Machine-learning estimates, not calculations

## CuPd(110)/TiSi2(001) (C49 structure) interface
surrogate r2SCAN+rVV10 results
remark: this method has passed no lab check, and failed one on pairs that react
work of separation (WoS): 3.7 J m⁻²

## P4/mmm TiAl(001) on Imma NiFe2O4(100) [spinel (110)]
surrogate r2SCAN+rVV10 results
remark: this method failed a lab check: work of separation
work of interfacial separation: 3.9 J m⁻²

## fcc Co(111)/δ-NbN(100) interface
surrogate r2SCAN+rVV10 results
work of interfacial separation: 2.9 J m⁻²

## cubic TiW(111) [bcc (111)]/orthorhombic MoO3(100) interface
surrogate r2SCAN+rVV10 results
remark: this method failed a lab check: work of separation
work of interfacial separation: 4.7 J m⁻²

## AlB2-type YbSi2(10-11)/orthorhombic Ag3Sn(001) interface
surrogate r2SCAN+rVV10 results
work of interfacial separation: 1.4 J m⁻²

## bcc Ra(100)/SiO2(001) (P41212) interface
surrogate r2SCAN+rVV10 results
remark: this method failed a lab check: work of separation
work of interfacial separation: 3 J m⁻²

## PbFCl-type LaSF(001)/cubic BaSnO3(110) interface
surrogate r2SCAN+rVV10 results
work of interfacial separation: 1.1 J m⁻²

## cubic Co2MnSi(111)/B2 HoRh(100) interface
surrogate r2SCAN+rVV10 results
work of interfacial separation: 4.6 J m⁻²

## cubic BAs(111)B/α-GaGeTe(0001) interface
surrogate r2SCAN+rVV10 results
work of interfacial separation: 0.4 J m⁻²

## monoclinic Al2O3(100)/defect chalcopyrite ZnAl2Se4(100) interface
surrogate r2SCAN+rVV10 results
work of interfacial separation: 0.2 J m⁻²

## hexagonal NbN(10-10)/tetragonal TiAl(001) interface
surrogate r2SCAN+rVV10 results
work of interfacial separation: 5.6 J m⁻²

## Pm-3m NbRh3(100) on I4/mmm WSi2(001)
surrogate r2SCAN+rVV10 results
work of interfacial separation: 5.2 J m⁻²

## cubic PtAl(110)/tetragonal Mo5Si3(110) interface
surrogate r2SCAN+rVV10 results
work of interfacial separation: 4 J m⁻²

## Fm-3m ThSe(100) on Fm-3m TiC(100)
surrogate r2SCAN+rVV10 results
work of interfacial separation: 1.7 J m⁻²

## cubic LaRu2(111)/cubic MgSe(100) interface
surrogate r2SCAN+rVV10 results
remark: this method failed a lab check: work of separation
work of interfacial separation: 1.2 J m⁻²

## cubic CrN(100)/spinel ZnCr2O4(100) interface
surrogate r2SCAN+rVV10 results
work of interfacial separation: 2 J m⁻²

## cubic LaMg(110)/cubic SrTiO3(110) interface
surrogate r2SCAN+rVV10 results
remark: this method failed a lab check: work of separation
work of interfacial separation: 2.5 J m⁻²

## Cmc21 WP2(010) on P4/mmm MnGa(001)
surrogate r2SCAN+rVV10 results
work of interfacial separation: 3.3 J m⁻²

## body-centered tetragonal In(110)/cubic ScN(100) interface
surrogate r2SCAN+rVV10 results
remark: this method failed a lab check: work of separation
work of interfacial separation: 0.9 J m⁻²

## Fd-3m ZrW2(110) on I-42d CuInS2(110)
surrogate r2SCAN+rVV10 results
remark: this method failed a lab check: work of separation
work of interfacial separation: 3.3 J m⁻²

## hexagonal SrAs(10-10)/cubic MgRh2O4(110) interface
surrogate r2SCAN+rVV10 results
work of interfacial separation: 3.5 J m⁻²

## fcc Rh(111)/cubic ScPt3(111) interface
surrogate r2SCAN+rVV10 results
work of interfacial separation: 4.2 J m⁻²

## orthorhombic PtSi(100)/tetragonal BaTe2(100) interface
surrogate r2SCAN+rVV10 results
remark: this method failed a lab check: work of separation
work of interfacial separation: 1.1 J m⁻²

## P63/mcm Hf5Ge3(10-10) on P-4m2 AlInP2(100) [zincblende (110)]
surrogate r2SCAN+rVV10 results
remark: this method failed a lab check: work of separation
work of interfacial separation: 2.5 J m⁻²

## P63/mmc La(0001) on Pm-3m RbAu(110)
surrogate r2SCAN+rVV10 results
remark: this method failed a lab check: work of separation
work of interfacial separation: 1.2 J m⁻²

## hexagonal Cd(10-10)/trigonal SrMg2Bi2(10-11) interface
surrogate r2SCAN+rVV10 results
remark: this method failed a lab check: work of separation
work of interfacial separation: 0.7 J m⁻²

## Sn(100)/ZrO2(100) (polar orthorhombic hafnia structure) interface
surrogate r2SCAN+rVV10 results
remark: this method failed a lab check: a work of adhesion's change between two substrates
work of separation (WoS): 0.5 J m⁻²

## P63/mmc Cd(0001) on P-3m1 Co2AlSi2(0001)
surrogate r2SCAN+rVV10 results
work of interfacial separation: 1.3 J m⁻²

## β-ZrMo2O8(20-1)/monoclinic PbTi3O7(001) interface
surrogate r2SCAN+rVV10 results
work of interfacial separation: 1.3 J m⁻²

## Li(110)/InTaO4(−111) (wolframite structure) interface
surrogate r2SCAN+rVV10 results
remark: this method failed a lab check: a work of adhesion's change between two substrates
work of separation (WoS): 2.5 J m⁻²

## L12 ScRh3(111)/cubic Mg2Sn(111) interface
surrogate r2SCAN+rVV10 results
remark: this method failed a lab check: work of separation
work of interfacial separation: 2.2 J m⁻²

## MAX-phase Ti2AlN(0001)/TiSi2(111) (Fddd) interface
surrogate r2SCAN+rVV10 results
work of interfacial separation: 3.9 J m⁻²